Estimated by a model fitted to DFT

hexagonal La$_{2}$O$_{3}$ [P$\bar{3}$m1, trigonal], Sr-Li pair ($\mathrm{Sr_{La}}$–$\mathrm{Li_{i}}$); ML-predicted DFT-HSE06; binding energy of the complex (Fermi energy at mid-gap, energy cost of separating the pair): 0.26 eV
zinc-blende AlAs, Hf-Te pair (HfAl–TeAs); surrogate DFT-HSE06 (remark: shallow levels aren't counted); (+1/0) CTL above the VBM: 1.93 eV